Estimated by a model fitted to DFT

ML-estimated HSE06 predicts that Re at a site normally held by Ga in the first coordination shell of one Ge atom in place of a host Ga atom in β-Ga2O3 has a binding energy in the neutral charge state of 0 eV.